Estimates, from a fitted model

ML-estimated volume per atom [Å³/atom]
CFU 14.07
UAl 21.3
Pa₂MoO₈ 14.37
ThIAs 31.8
Rb₀.₇₅Na₀.₂₅UBO₅ 15.07
U₂AsO₉ 16.25
ThSi₂Ir₃ 16.32
CsUO₃ 17.26
Cd9U5Ca6O30 13.98
U21Zn4Bi18 29.0
ThMn₄Ni₃O₁₂ 10.19
Ba₂Cu₂USe₅ 25.8
UTi₁₃P₉ 15.16
NpCP₂ 17.06
Th₂V₂O₉ [C222₁, #20] 14.40
AmAs 25.6